Surrogate-model predictions for materials that may not exist (not first-principles results).

Calculations on SrCu10O6 (C2) with ML-r2SCAN yield a static dielectric constant of 9.7. Calculations on Mn5Ge3O (11-22) (P63/mcm) with ML-r2SCAN yield a work function of 4.29 eV.